Machine-learning estimates, not calculations

{"compound": "zinc-blende ZnSe", "system": "Be–Cu complex (Be_Zn–Cu_i)", "method": "estimated DFT-HSE06", "E_bind for Be_Zn[0] + Cu_i[1+] → (Be_Zn–Cu_i)[1+] (energy released on pairing) [eV]": 0.23}
{"compound": "2H-aluminium nitride", "system": "K–Zr complex (KAl–ZrAl)", "method": "ML-estimated DFT-HSE06", "E_bind for K_Al[1-] + Zr_Al[1+] → (K_Al–Zr_Al)[0] (energy released on pairing) [eV]": 0.83}
{"compound": "m-zirconium(IV) oxide", "system": "Cu–Sc complex (CuZr–ScZr)", "method": "estimated DFT-HSE06", "remark": "shallow levels aren't counted", "(1-/2-) charge transition level above the VBM [eV]": 1.39}
{"compound": "Y2O3", "space_group": "Ia-3", "system": "Te migration by the vacancy mechanism, bixbyite, on O's site, paired with a vacancy of O, charge +2", "method": "ML-estimated DFT-r2SCAN", "migration barrier [eV]": 2.42}
{"compound": "beta-gallium sesquioxide", "space_group": "C2/m, monoclinic", "system": "Br–Mn complex (BrO–MnGa)", "method": "ML-predicted DFT-HSE06", "E_bind for E_F at the CBM (energy released on pairing) [eV]": 0.61}
{"compound": "wurtzite GaN", "space_group": "P63mc", "system": "W on Ga's site next to interstitial F", "method": "estimated DFT-HSE06", "E_bind for W_Ga[3+] + F_i[1-] → (W_Ga–F_i)[2+] (energy released on pairing) [eV]": 1.69}
{"compound": "Si2N2O", "space_group": "Cmc21", "system": "B on Si's site next to interstitial Li", "method": "surrogate DFT-HSE06", "E_bind for B_Si[0] + Li_i[1+] → (B_Si–Li_i)[1+] (energy released on pairing) [eV]": 0.54}
{"compound": "α-aluminum(III) oxide", "system": "Ga–Cr complex (Ga_Al–Cr_i)", "method": "surrogate DFT-HSE06", "E_bind for Ga_Al[2-] + Cr_i[0] → (Ga_Al–Cr_i)[2-] (energy released on pairing) [eV]": 1.07}
{"compound": "MgO", "space_group": "Fm-3m", "system": "interstitial Cu next to interstitial vanadium (V, which isn't a vacancy)", "method": "ML-estimated DFT-HSE06", "E_bind for Cu_i[1+] + vanadium_i[0] → (Cu_i–vanadium_i)[1+] (energy released on pairing) [eV]": 0.78}
{"compound": "ZB indium monophosphide", "system": "Al–Zn complex (AlIn–ZnIn)", "method": "ML-DFT-HSE06", "E_bind for E_F at the CBM (energy released on pairing) [eV]": -0.03}
{"compound": "β-trisilicon tetranitride", "space_group": "P63/m, hexagonal", "system": "Sn–Zr complex (SnSi–ZrSi)", "method": "estimated DFT-HSE06", "remark": "shallow levels aren't counted", "(0/2-) charge transition level above the VBM [eV]": 3.99}
{"compound": "gallium(III) antimonide-I", "system": "Si–Mn complex (Si_Sb–Mn_i)", "method": "ML-predicted DFT-HSE06", "E_bind for Si_Sb[1-] + Mn_i[2+] → (Si_Sb–Mn_i)[1+] (energy released on pairing) [eV]": 0.67}
{"compound": "rutile titanium(IV) oxide", "space_group": "P42/mnm, tetragonal", "system": "In–Ti complex (In_Ti–Ti_i)", "method": "surrogate DFT-HSE06", "remark": "shallow levels aren't counted", "(1+/0) charge transition level above the VBM [eV]": 3.22}
{"compound": "TaN (tantalum(III) nitride)", "space_group": "P-6m2, hexagonal", "system": "diffusion of Ta-site Sn via Ta vacancies, WC-type", "method": "ML-predicted DFT-r2SCAN", "migration barrier [eV]": 3.6}
{"compound": "alpha-quartz silicon(IV) oxide", "space_group": "P3221, trigonal", "system": "As–Na complex (As_Si–Na_i)", "method": "ML-DFT-HSE06", "E_bind for neutral pair from neutral constituents (energy released on pairing) [eV]": 4.71}
{"compound": "ferroelectric orthorhombic hafnium(IV) oxide", "system": "Ba–Si complex (BaHf–SiHf)", "method": "surrogate DFT-HSE06", "E_bind for Ba_Hf[0] + Si_Hf[0] → (Ba_Hf–Si_Hf)[0] (energy released on pairing) [eV]": 1.92}
{"compound": "zinc-blende SiGe", "space_group": "F-43m, cubic", "system": "Sb–Mn complex (Sb_Si–Mn_i), ordered alloy structure", "method": "surrogate DFT-HSE06", "E_bind for Sb_Si[1+] + Mn_i[1+] → (Sb_Si–Mn_i)[2+] (energy released on pairing) [eV]": -0.21}
{"compound": "LaAlO3 (lanthanum aluminium oxide)", "space_group": "R-3c, rhombohedral", "system": "interstitial H diffusion, rhombohedral, q = +1", "method": "ML-DFT-HSE06", "migration barrier [eV]": 0.5}
{"compound": "3C-carborundum", "system": "Bi–C complex (Bi_Si–C_i)", "method": "ML-estimated DFT-HSE06", "remark": "shallow levels aren't counted", "(3+/2+) charge transition level above the VBM [eV]": 0.3}
{"compound": "HfZrO4 (hafnium zirconate)", "space_group": "Pc, monoclinic", "system": "C–Sr complex (CHf–SrHf), ordered alloy structure", "method": "ML-estimated DFT-HSE06", "remark": "shallow levels aren't counted", "(0/2-) charge transition level above the VBM [eV]": 1.67}
{"compound": "C (carbon)", "space_group": "Fd-3m, cubic", "system": "Mn–Na complex (Mn_i–Na_i)", "method": "ML-estimated DFT-HSE06", "E_bind for neutral pair from neutral constituents (energy released on pairing) [eV]": 2.55}
{"compound": "wurtzite zinc monoxide", "space_group": "P63mc, hexagonal", "system": "Mg–Re complex (MgZn–ReZn)", "method": "ML-estimated DFT-HSE06", "E_bind for E_F at the CBM (energy released on pairing) [eV]": 0.01}
{"compound": "SnO (tin(II) oxide)", "space_group": "P4/nmm, tetragonal", "system": "interstitial vanadium diffusion, tetragonal, q = +5", "method": "ML-predicted DFT-r2SCAN", "migration barrier [eV]": 1.06}
{"compound": "cubic gallium monoarsenide", "system": "C–W complex (CGa–WGa)", "method": "ML-estimated DFT-HSE06", "remark": "shallow levels aren't counted", "(2+/1+) charge transition level above the VBM [eV]": 0.75}